Estimated by a model fitted to DFT

| formula | symmetry | system | functional | result |
|---|---|---|---|---|
| indium gallium zinc oxide | #10 | Cd incorporated on the In sublattice complexed with Si incorporated on the In sublattice, an ordered alloy | surrogate hybrid DFT (HSE06) | pair binding energy ((Cd$_\text{In}$–Si$_\text{In}$)$^{0}$ formed from Cd$_\text{In}^{-}$ + Si$_\text{In}^{+}$, isolated defects minus complex) 0.52 eV |
| alpha-quartz SiO2 | P3221 | Hf on Si's site next to interstitial N | ML-hybrid DFT (HSE06) | pair binding energy ((Hf$_\text{Si}$–N$_\text{i}$)$^{-}$ formed from Hf$_\text{Si}^{0}$ + N$_\text{i}^{-}$, isolated defects minus complex) 0.61 eV |
| 2H-WS2 | P63/mmc | In on W's site next to O on S's site | ML-estimated hybrid DFT (HSE06) | pair binding energy (E$_F$ at the VBM, isolated defects minus complex) 0.41 eV |
| diamond cubic elemental silicon | - | substitutional Re dopant complexed with interstitial Mn | ML-predicted hybrid DFT (HSE06) | pair binding energy ((Re$_\text{Si}$–Mn$_\text{i}$)$^{2+}$ formed from Re$_\text{Si}^{+}$ + Mn$_\text{i}^{+}$, isolated defects minus complex) 0.49 eV |
| 4H-carborundum | - | Sn incorporated on the Si sublattice complexed with a Si vacancy | ML-estimated hybrid DFT (HSE06) | pair binding energy (E$_F$ at the VBM, isolated defects minus complex) 0.19 eV |
| rhombohedral lanthanum aluminium oxide | - | Ca incorporated on the Al sublattice complexed with W incorporated on the La sublattice | ML-predicted hybrid DFT (HSE06) | pair binding energy (E$_F$ at the VBM, isolated defects minus complex) -0.08 eV |
| alpha-aluminum(III) oxide | - | Mg incorporated on the Al sublattice complexed with Mg incorporated on the Al sublattice | ML-hybrid DFT (HSE06) | pair binding energy ((Mg$_\text{Al}$–Mg$_\text{Al}$)$^{2-}$ formed from Mg$_\text{Al}^{-}$ + Mg$_\text{Al}^{-}$, isolated defects minus complex) -0.51 eV |
| zinc-blende SiGe | F-43m | N on Ge's site next to Zn on Ge's site, an ordered alloy | ML-hybrid DFT (HSE06) | pair binding energy ((N$_\text{Ge}$–Zn$_\text{Ge}$)$^{-}$ formed from N$_\text{Ge}^{+}$ + Zn$_\text{Ge}^{2-}$, isolated defects minus complex) 0.91 eV |